Formula & Space group & Functional & CBM effective mass [m_0] \\
\hline
monoclinic CaFeNpO6 & P21/m & ML-r2SCAN+U & 9 \\
KBaNbSe4 & P21/m & ML-r2SCAN+rVV10 & 1.4 \\
Y2ThSiON4 & Fmm2 & ML-r2SCAN meta-GGA & 1.1 \\
orthorhombic K2NiF5 & P212121 & ML-r2SCAN+U & 20 \\
orthorhombic BaZnF4 (barium zinc fluoride) & Cmc21 & ML-r2SCAN+rVV10 & 0.5 \\
monoclinic AgMo2IO8 & C2/m & ML-r2SCAN+rVV10 & 1.7 \\
Sr2BeMoO6 & I4/m & ML-r2SCAN meta-GGA & 1.3 \\
monoclinic C24H26S2I4O12 & P2/c & ML-r2SCAN+rVV10 & 6 \\